ML estimates (not simulated directly)

Calculations on Pt3Sb (Pmmn) with ML-DFT (r2SCAN) yield an enthalpy of formation of -0.16 eV/atom.

Calculations on Ba2IrO4 (P21/c) with ML-DFT (r2SCAN) yield an electronic part of the relative permittivity (εel) of 4.92.